Note: every value here is a machine-learned estimate of the named method's result; none was calculated or measured. Some random noise has been added.

For Au(111) on NbSi₂(112̄1) (C40 structure) with S at a coverage of 0.88 ML where the two meet (remark: this method has passed no lab check, and failed one on pairs that react), we find the surrogate r2SCAN+rVV10 work of adhesion (energy per area to part the interface into relaxed surfaces, leaving the impurity where the energy is lower) to be about 0.6 J m-2.
[surrogate HSE06] The complex binding energy for neutral defects (isolated defects minus complex) for the Si–Zn complex (Si_{Te}–Zn_{i}) in cubic CdTe is 1.98 eV.
The surrogate r2SCAN+rVV10 value of the relaxed interfacial work of separation for the Be(0001)/Mo-terminated MoB₂(0001) (rhombohedral MoB₂ structure) junction incorporating 11.2 H atoms per square nanometre (remark: this method has passed no lab check, and failed one on pairs that react) is about 2.60 J m-2.
For a system consisting of Ag(001) on PtCoO₂(011̄2) (delafossite structure) with Cr at an areal density of 10.4 nm^-2 between them (remark: this method has passed no lab check, and failed one on pairs that react), the surrogate r2SCAN+rVV10 relaxed adhesion energy (work per area to split the interface, minimized over which surface keeps the impurity) is 2.4 J m-2.
Within surrogate HSE06, the binding energy (positive if they attract) (between neutral defects) for Si incorporated on the B sublattice adjacent to a vanadium interstitial defect in c-boron nitride comes to 1.09 eV.
Within the surrogate HSE06 approximation, the binding energy (positive if they attract) (between neutral defects) for the Sr_Ga–Mn_Ga pair in 3C-GaP takes the value 1.0 eV.
If surrogate r²SCAN is used for an interstitial Ru atom at the interface between Na and Ge(111) (remark: an idealized interface), the resulting interface segregation energy is about -1.3 eV.
The predicted interfacial segregation energy (energy at the preferred interface site, taking the semiconductor interior as zero) for an extra C atom between lattice sites at the interface that Si(111) forms with Ta₅Si₃ (remark: an idealized interface), using surrogate r²SCAN, is about -2.1 eV.
Modelling the Cu(111)/B-terminated NbB₂(0001) (aluminium diboride structure) interface after the addition of C at a coverage of 1/3 ML (remark: not checked against measurements) with surrogate r²SCAN, one finds that the interfacial work of separation (both surfaces relaxed, impurity retained by the one that binds it more strongly) is 2.4 J m-2.
According to surrogate HSE06, the pairing energy for neutral pair from neutral constituents (energy cost of separating the pair) for the Hf_i-Pd_Ca complex in CaF2 (No. 225) equals 5.6 eV.
At the surrogate HSE06 level, the stepwise interstitial binding energy for a monovacancy with three S substituted in its first shell in Ge with a single Nb interstitial attached (remark: all defects neutral) is 2.13 eV.
Going by surrogate HSE06, the binding energy (separated minus paired, all defects neutral) for the first-neighbour pair formed by the La_W substitutional defect and Ta occupying one W site in ML WS₂ should be 0.54 eV.
For a vacancy whose nearest neighbours include two Be in α-Ge with an interstitial Mo atom attached, surrogate HSE06 gives the incremental binding energy (separate cluster and interstitial minus the combined complex, all neutral) as 2.25 eV.
The surrogate r2SCAN+rVV10 data give the relaxed separation energy per unit area for Ta(110)/Al₂O₃(112̄0) (corundum structure) with C at a dose of 9.8e14 cm^-2 between film and substrate (remark: this method failed a lab check: a work of adhesion's change between two substrates) as about 2.3 J m-2.
